Estimates, from a fitted model

# ML-estimated bulk modulus [GPa]
CsSnF4 27.0
KCdZn2F7 68
SrFeAsCl 52
Tl2Ag8Te2S3 43.1
SmTiLi2ScO6 113
YbYO4 157
NaFe0.92Co0.08As (P4/nmm) 51
Al1.97Be3Cr0.03Si6O18 176